Machine-learning estimates, not calculations

{"formula": "pyrite-type PdSb2 (100)/rock-salt NdTe (100) interface", "xc": "surrogate r2SCAN+rVV10", "ideal work of separation (W_sep) [J m⁻²]": 1.26}
{"formula": "trigonal BeF2 (10-11)/fluorite ThO2 (110) interface", "xc": "surrogate r2SCAN+rVV10", "ideal work of separation (W_sep) [J m⁻²]": 0.96}
{"formula": "TiO2 (110) (brookite structure) covered by CuZn (110)", "xc": "surrogate r2SCAN+rVV10", "remark": "this method failed a lab check: a work of adhesion's change between two substrates", "separation work [J m⁻²]": 0.59}
{"formula": "cubic SrPd2 (111)/L12 ThRh3 (100) interface", "xc": "surrogate r2SCAN+rVV10", "ideal work of separation (W_sep) [J m⁻²]": 2.62}
{"formula": "orthorhombic CoAsS (010)/tetragonal BiOCl (001) interface", "xc": "surrogate r2SCAN+rVV10", "ideal work of separation (W_sep) [J m⁻²]": 0.64}
{"formula": "rock-salt LaBi (100)/hexagonal Ti (10-10) interface", "xc": "surrogate r2SCAN+rVV10", "ideal work of separation (W_sep) [J m⁻²]": 2.07}
{"formula": "orthorhombic Al2TiO5 (011)/monoclinic HgCdO2 (100) interface", "xc": "surrogate r2SCAN+rVV10", "ideal work of separation (W_sep) [J m⁻²]": 0.87}
{"formula": "cubic ZnS (110)/cubic SrSe (100) interface", "xc": "surrogate r2SCAN+rVV10", "ideal work of separation (W_sep) [J m⁻²]": 0.34}
{"formula": "Ru(0001) on W5Si3(101) (W5Si3 structure)", "xc": "surrogate r2SCAN+rVV10", "remark": "this method has passed no lab check, and failed one on pairs that react", "separation work [J m⁻²]": 5.37}
{"formula": "orthorhombic NbB (001)/tetragonal MgF2 (110) interface", "xc": "surrogate r2SCAN+rVV10", "remark": "this method failed a lab check: work of separation", "ideal work of separation (W_sep) [J m⁻²]": 0.76}
{"formula": "Al2O3 (100) (β-gallia structure) covered by Y (0001)", "xc": "surrogate r2SCAN+rVV10", "remark": "this method failed a lab check: a work of adhesion's change between two substrates", "separation work [J m⁻²]": 0.91}
{"formula": "B2 TiRe (100)/trigonal IrGe4 (10-11) interface", "xc": "surrogate r2SCAN+rVV10", "ideal work of separation (W_sep) [J m⁻²]": 4.26}
{"formula": "P63/mmc Ti(0001) on P63/mmc Ti2InN(0001)", "xc": "surrogate r2SCAN+rVV10", "ideal work of separation (W_sep) [J m⁻²]": 4.47}
{"formula": "orthorhombic CoGe2 (110)/tetragonal InPS4 (100) interface", "xc": "surrogate r2SCAN+rVV10", "remark": "this method failed a lab check: work of separation", "ideal work of separation (W_sep) [J m⁻²]": 1.12}
{"formula": "cubic BaSnO3 (100)/cubic CsAu (110) interface", "xc": "surrogate r2SCAN+rVV10", "ideal work of separation (W_sep) [J m⁻²]": 0.96}
{"formula": "Si-terminated RuSi (111) (caesium chloride type) covered by Pb (001)", "xc": "surrogate r2SCAN+rVV10", "remark": "this method has passed no lab check, and failed one on pairs that react", "separation work [J m⁻²]": 1.36}